ML estimates for materials that may not exist (not first-principles results).

Zn$_2$Al$_3$ in P-3m1 | ML-r²SCAN | dip position in the reflection spectrum 618 nm
Ba3Sc2WO9 in P-3m1, at 300 K | ML-r²SCAN | C$_V$/V 2.40 MJ/(m³ K)